Estimated by a model fitted to DFT

According to surrogate HSE06 hybrid DFT, a Lu–Mg defect pair (LuHf–MgHf) in monoclinic HfO₂ (remark: shallow levels aren't counted) has a (+1/+2) defect level below the bottom of the conduction band of 5.52 eV.

At the surrogate HSE06 hybrid DFT level, Ag on Ga's site next to interstitial vanadium (V, which isn't a vacancy) in wurtzite GaN (P63mc) (remark: shallow levels aren't counted) shows a donor ionization energy (0/+1) of 1.14 eV.

At the ML-predicted HSE06 hybrid DFT level, a Ba–Ni defect pair (BaAl–NiAl) in AlN (remark: shallow levels aren't counted) shows a donor ionization energy (0/+1) of 4.63 eV.

According to estimated HSE06 hybrid DFT, a Re–vacancy defect pair (ReSi–VO) in hafnon (HfSiO₄) (remark: shallow levels aren't counted) has a (+3/+4) defect level below the bottom of the conduction band of 5.69 eV.

According to ML-estimated HSE06 hybrid DFT, a B–Cl defect pair (BMg–ClO) in MgO (remark: shallow levels aren't counted) has a (−2/−1) defect level below the bottom of the conduction band of 0.05 eV.

According to ML-predicted HSE06 hybrid DFT, a Cl–I defect pair (ClO–IO) in tetragonal rutile SnO₂ (remark: shallow levels aren't counted) has a (+2/+4) defect level below the bottom of the conduction band of 2.7 eV.

According to ML-HSE06 hybrid DFT, a Na–Sb defect pair (NaGe–SbGe) in Ge (remark: shallow levels aren't counted) has a (−1/0) defect level below the bottom of the conduction band of 0.43 eV.

According to estimated HSE06 hybrid DFT, a C–Cu defect pair (C_In–Cuᵢ) in InP (remark: shallow levels aren't counted) has a (0/+2) defect level below the bottom of the conduction band of 0.58 eV.